## SrCa2Ga18O30 in R-3
ML-HSE06 results
electronic polarizability: 51.1 Å³ per formula unit

## (02-21)-oriented F4 La2 Se1 surface in R-3m, #166
ML-r²SCAN results
estimated energy gap at the surface: 3.23 eV

## Sc4BiSb2Po in P2/m
ML-r²SCAN results
smallest intraband plasma frequency: 3.24 eV

## Ga5 Mg1 Ru4 in P4/mmm, #123
ML-r²SCAN results
width of the hyperbolic frequency range: 0.000 eV

## Al1 Ga2 P1 Se3 in Cm, #8
ML-r2SCAN+rVV10 and r2SCAN results
largest longitudinal piezoelectric stress constant: 0.26 C/m2

## Ir1 La4 Ni3 in Imm2, #44
ML-r²SCAN results
phonon free energy Fph(298 K): -67 meV/atom

## L13 Pt3Cu
ML-r²SCAN results
volume-specific absorption cross-section σ_abs/V of a small sphere in H₂O (400–700 nm): 14.8 μm²/μm³

## film of Ti4P3 on InAlAs2 (001)
ML-r2SCAN with HSE06 band edges results
remark: this method failed a lab check
barrier height ΦBp: 0.79 eV

## Bi2 Se1 Te2 Tl1 in Cmc2_1, #36
ML-r2SCAN+rVV10 results
imaginary part of the relative permittivity at 633 nm: 26.7

## H4 Hf2 N8 O6 in P-1, #2
ML-r2SCAN+rVV10 results
electron DOS mass mde: 4.6 m_e

## Ca2CdTeO6 in P21/c
ML-r2SCAN shifted to the HSE06 gap results
refractive index n (λ → ∞): 1.90

## Ga1 Ra2 Sb1 Se5 in Cmc2_1, #36
ML-r2SCAN + SOC results
energy separation of the spin-split valence bands: 15.86 meV